Estimated by a model fitted to DFT

Calculations on the P-C pair (PB–CB) in h-boron nitride with ML-HSE06 yield a complex binding energy for neutral defects (> 0 is attractive) of 0.52 eV. Calculations on the Na-Br pair (NaMo–BrS) in 2H-molybdenum disulfide with estimated HSE06 yield a complex binding energy for (Br_{S}-Na_{Mo})[0] from Br_{S}[1+] + Na_{Mo}[1−] (> 0 is attractive) of 1.06 eV. With surrogate HSE06, we obtain for the S-O pair (SSi–OSi) in diamond cubic silicon a complex binding energy for (O_{Si}-S_{Si})[0] from O_{Si}[0] + S_{Si}[0] (> 0 is attractive) of 2.82 eV. With surrogate HSE06, we obtain for the Y-C pair (YSi–CO) in quartz (silica) in P3_221, trigonal a complex binding energy for (C_{O}-Y_{Si})[2−] from C_{O}[1−] + Y_{Si}[1−] (> 0 is attractive) of -0.68 eV. With surrogate HSE06, we obtain for Al on Zn's site next to Sb on Zn's site in wurtzite ZnO in P63mc a complex binding energy for EF at the CBM (> 0 is attractive) of -0.41 eV. With ML-estimated HSE06, we obtain for the Be-Zr pair (Be_{i}–Zr_{Hf}) in monoclinic hafnium oxide a complex binding energy for EF at the CBM (> 0 is attractive) of 0.17 eV. With estimated HSE06, we obtain for the Sc-Mg pair (ScIn–MgIn) in monoclinic IGZO in P2/m, monoclinic (ordered alloy) a complex binding energy for (Mg_{In}-Sc_{In})[1−] from Mg_{In}[1−] + Sc_{In}[0] (> 0 is attractive) of 0.03 eV. With ML-HSE06, we obtain for the Na-N pair (NaAl–NO) in α-alumina a complex binding energy for (N_{O}-Na_{Al})[1+] from N_{O}[1+] + Na_{Al}[0] (> 0 is attractive) of 3.42 eV. With ML-predicted HSE06, we obtain for Ti on Ga's site next to interstitial F in CuAu-I ordered InGaAs2 in P-4m2 (an ordered alloy) a complex binding energy for (Ti_{Ga}-F_{i})[0] from Ti_{Ga}[1+] + F_{i}[1−] (> 0 is attractive) of 0.58 eV. Calculations on the Li-Be pair (LiHf–BeZr) in monoclinic ordered Hf0.5Zr0.5O2 in Pc, monoclinic (ordered alloy) with estimated HSE06 yield a complex binding energy for (Be_{Zr}-Li_{Hf})[0] from Be_{Zr}[0] + Li_{Hf}[0] (> 0 is attractive) of 1.67 eV. Calculations on the C-As pair (CO–AsO) in β-gallium oxide with ML-predicted HSE06 yield a complex binding energy for (As_{O}-C_{O})[3+] from As_{O}[1+] + C_{O}[2+] (> 0 is attractive) of 2.34 eV. With ML-estimated HSE06, we obtain for Mn on Zn's site next to Zr on Zn's site in ZnTe in F-43m a complex binding energy for EF at the CBM (> 0 is attractive) of -0.47 eV. With surrogate HSE06, we obtain for the vacancy-Br pair (VAl–BrN) in 2H-aluminum nitride a complex binding energy for neutral defects (> 0 is attractive) of 8.72 eV. Calculations on the Co-P pair (Co_{i}–P_{C}) in cubic carbon in Fd-3m, cubic with surrogate HSE06 yield a complex binding energy for EF at the VBM (> 0 is attractive) of -1.5 eV. Calculations on the Sc-Cl pair (ScSi–ClC) in 4H-silicon carbide with surrogate HSE06 yield a complex binding energy for neutral defects (> 0 is attractive) of 3.44 eV. With surrogate HSE06, we obtain for the complex formed by a F interstitial and a Na substitutional on Sc in cubic Sc₂O₃ a complex binding energy for (Na_{Sc}-F_{i})[3−] from Na_{Sc}[2−] + F_{i}[1−] (> 0 is attractive) of -0.12 eV.